Formula & Space group & Case & Functional & Remark & Formation energy in the -1 charge state with the Fermi level at the valence band maximum [eV] \\
\hline
K4PbO4 & P-1 & substitutional Al on the Pb site, at the defect's most favorable μ limit & ML-r2SCAN with HSE06 band edges & further charges may be stable & 2.74 \\
RbIF6 & R-3 & F vacancy, at the defect's most favorable μ limit & ML-r2SCAN with HSE06 band edges & further charges may be stable & 4.36 \\
Ge(TeO3)2 & P21/c & O vacancy, at the defect's most favorable μ limit & ML-r2SCAN with HSE06 band edges & further charges may be stable & 6.30 \\
MgZnSn2As4 & I-4 & substitutional Al on the Sn site, at the defect's most favorable μ limit & ML-r2SCAN+rVV10 with HSE06 band edges & further charges may be stable & 0.88 \\